Crystal & Symmetry & Method & Debye characteristic temperature [K] \\
\hline
Y7Ru4Al & Cm & ML-r2SCAN & 248 \\